Rough figures, taken from calculations and perturbed at random

β-Ga2O3 (C2/m), Fe substituting for Ga paired with S replacing an O atom by approximate HSE06 -> binding energy (positive if they attract) (Fe_Ga(-1) + S_O(0) → Fe_Ga–S_O(-1)) 0.01 eV
4H-SiC (P63mc), vacancy on the C sublattice in the first coordination shell of a single N atom replacing C by approximate HSE06 -> binding energy (attraction positive) for N_C(+1) + v_C(+2) → N_C–v_C(+3) -0.65 eV
HfZrO4 (Pc), W on Hf's site next to a vacancy of O, an ordered alloy by approximate HSE06 (remark: some electrons of W_Hf–v_O(-4) may be the host's own; some electrons of W_Hf(-3) may be the host's own) -> energy gain upon W_Hf(-3) + v_O(-1) → W_Hf–v_O(-4) 1.79 eV
monoclinic HfO2 (P21/c), Ba_Hf substitution next to lutetium on the hafnium site by approximate HSE06 (remark: the host may rearrange around Ba_Hf–Lu_Hf(0); the host may rearrange around Ba_Hf(+1); a lower state of Ba_Hf(+1) may be missing) -> complex binding energy, Ba_Hf(+1) + Lu_Hf(-1) → Ba_Hf–Lu_Hf(0) 0.06 eV